Estimates, from a fitted model

# ML-estimated highest optical phonon frequency [cm⁻¹]; ML-estimated Debye temperature [kelvins]; ML-estimated formation enthalpy [eV/atom]; ML-estimated hardness [gigapascals]; ML-estimated shear modulus μ [gigapascals]
ZrSiTe4 = 391 183 -0.63 2.3 18
monoclinic calcium magnesium molybdenum oxide (Ca2MgMoO6) [No. 14] = 805 571 -2.89 9 78
TiFeBi0.91Sm0.09PbO6 = 708 325 -2.01 4.4 46
samarium lanthanum scandium oxide (Sm0.9La0.1ScO3) = 675 518 -3.90 9 90
SrIr3Al2Te6C8 = 1412 179 -0.02 3.8 15
Ba0.92Sr0.08SnGe3O9 = 920 403 -2.20 5.8 41
barium silver boride (Ba2AgB3) = 803 245 -0.17 5.3 29
Ga0.7La0.3N = 726 473 -0.93 12 77